Estimates, from a fitted model

ML-estimated band gap [eV]
KSrCClO3 = 6.19
RbGa(CO₃)(OH)₂ = 5.60
Ca₀.₁Mg₀.₉SF₀.₀₆ = 4.72
Gd2Al3P5 = 1.37
Sn0.28Ge0.72Se = 1.00
Li₂Sn₀.₈₅Pb₀.₁₅O₃ = 4.02
NaTbSe₂ = 2.96
Ag4Sb2Br3 = 1.56